At room temperature the ML-estimated tensile modulus of Hf0.66Ta0.34C0.94 is approximately 503 GPa.
At room temperature the ML-estimated direct energy gap of Lu4Au2O9 is approximately 3.08 eV.
At room temperature the ML-estimated Debye temperature of ZrPrNb2 is approximately 216 kelvins.
At room temperature the ML-estimated formation enthalpy of NaCaN is approximately -0.62 eV/atom.